{"formula": "Ba2RaC3N6(01-18) slab", "sg": "No. 166", "case": "from the bulk band edges", "xc": "ML-r2SCAN", "ionisation energy [eV]": 4.28}
{"formula": "BeTi on amorphous SiO2", "xc": "ML-r2SCAN", "remark": "a learned potential made the glass", "rigid work of separation [J/m2]": 3.13}